Estimated by a model fitted to DFT

ML-estimated r2SCAN run on orthorhombic YF3, interstitial Ga atom [+1] finished: migration barrier = 0.88 eV
estimated HSE06 run on monoclinic ZrO2 in P21/c, single Co interstitial and the Ca_Zr substitutional defect on neighbouring sites finished: binding energy (positive if they attract) (Ca_Zr(-2) + Co_i(+3) → Ca_Zr–Co_i(+1)) = 1.84 eV
ML-HSE run on sapphire (alumina), vanadium interstitial defect complexed with a C-on-O substitution (remark: shallow levels aren't counted) finished: charge-state transition level (3+/5+) referenced to the VBM = 1.53 eV
surrogate HSE06 run on β-Si3N4, substitutional Ge on the Si sublattice paired with Sn substituting for Si finished: stabilization energy of the pair in Ge_Si(0) + Sn_Si(-2) → Ge_Si–Sn_Si(-2) = 0.07 eV
ML-HSE06 run on monoclinic HfO2, nearest-neighbor pair of Na at a Hf site and a N_O substitution finished: binding energy (positive if they attract) (N_O(+2) + Na_Hf(-1) → N_O–Na_Hf(+1)) = 3.23 eV
ML-estimated HSE06 run on Ge-I, Mg on Ge's site next to interstitial K finished: binding energy with pair and constituents neutral = 1.48 eV
ML-estimated HSE06 run on zinc-blende InP, Ag on In's site next to Cd on In's site finished: binding energy (positive if they attract) (Ag_In(0) + Cd_In(-1) + h⁺ → Ag_In–Cd_In(0)) = 0.28 eV
ML-estimated HSE06 run on HfZrO4 in Pc, single Ga atom replacing Hf in the first coordination shell of the Cu_i defect, an ordered alloy (remark: shallow levels aren't counted) finished: transition level for +2/+1 relative to the VBM = 0.76 eV
surrogate HSE06 run on α-quartz SiO2, S_O-Sc_Si pair (remark: shallow levels aren't counted) finished: thermodynamic +1/0 level above the valence band = 2.19 eV
estimated HSE06 run on SiC, Bi_Si with a neighbouring V_Si [+2], 4H finished: migration barrier = 6.78 eV
ML-HSE06 run on β-Ga2O3, F at an O site next to Mo at a Ga site finished: binding energy (positive if they attract) (F_O(+1) + Mo_Ga(0) → F_O–Mo_Ga(+1)) = 0.07 eV
surrogate HSE06 run on wurtzite ZnO, N_i defect immediately neighbouring the B-on-Zn substitution finished: association energy for B_Zn(+1) + N_i(+1) → B_Zn–N_i(+2) = 0.43 eV